crystal  symmetry  theory  reflectance below the gap
Ca2K2Si3O9  Pc, no. 7  ML-hybrid DFT (HSE06)  0.0485
Cl2PdH4  P42/mnm  ML-hybrid DFT (HSE06)  0.090
B2SiO5  I41/amd  ML-hybrid DFT (HSE06)  0.0521
U2K3CsI10O2  Pm, no. 6  ML-r2SCAN+U and HSE06  0.096